Predictions of a model fitted to DFT for materials that may not exist (not calculations)

When TlK2Mg2F7 (space group I4/mmm) is calculated with ML-r²SCAN, the r2SCAN gap without SOC is 5.51 eV.
When RbGaO2 (space group R-3m) is calculated with ML-r²SCAN, the r2SCAN gap without SOC is 3.32 eV.
When RbUNbO6 (space group Imma) is calculated with ML-r²SCAN, the r2SCAN gap without SOC is 2.06 eV.
We ran ML-r²SCAN on CsH2AsO4 (space group Fdd2) and found that its r2SCAN gap without SOC is 4.93 eV.
We ran ML-r²SCAN on ordered Cs3.5K0.5ScSbCl12 (space group P-1) and found that its r2SCAN gap without SOC is 1.50 eV.
We ran ML-r²SCAN on CsBi2Cl7 (space group Cmmm) and found that its r2SCAN gap without SOC is 2.25 eV.
We ran ML-r²SCAN on Zn2SiO4 (space group P-3m1) and found that its r2SCAN gap without SOC is 3.08 eV.
We ran ML-r²SCAN on GeOF2 (space group P21) and found that its r2SCAN gap without SOC is 4.91 eV.